## crystalline WTc/Al2O3 gate stack
ML-DFT (r2SCAN) results
remark: a learned potential made the glass
unrelaxed work of separation: 2.35 J/m²

## monolayer SnSe on 1T-TaSe2
ML-r2SCAN+rVV10 results
unrelaxed work of separation: 0.39 J/m²

## tetragonal Hg4BeSe5 [I-4], B in an interstitial position, growth conditions most conducive to defect formation
ML-r2SCAN+rVV10 with HSE06 band edges results
remark: further charges may be stable
formation energy with Fermi level in mid gap: 0.98 eV

## Bi dissolved in Cu at 400 K
ML-DFT (r2SCAN) results
free energy of segregation to grain boundaries: -1.05 eV

## tetragonal TiMoPt2(102) surface [P4/mmm]
ML-RPBE results
adsorption energy of O by RPBE: -1.62 eV

## tetragonal Sr2Pt4BiSi3 [P-4m2]
ML-hybrid DFT (HSE06) results
predicted band gap: 0.00 eV

## interface between Pd3Sn and AlAs (110)
ML-r2SCAN with HSE06 band edges results
remark: this method failed a lab check
electron barrier: 0.90 eV

## rhombohedral AgAsO3 [R-3], temp. 300 K
ML-DFT (r2SCAN) results
isotopically pure lattice thermal conductivity: 3.21 W/(m K)